# A fitted model's guesses

When monoclinic rubidium lithium lead oxide Rb$_{3}$LiPb$_{2}$O$_{6}$ [C2/m, monoclinic] is calculated with ML-r2SCAN shifted to the HSE06 gap, the predicted absorption edge offset above E$_{g}$ is 0.349 eV.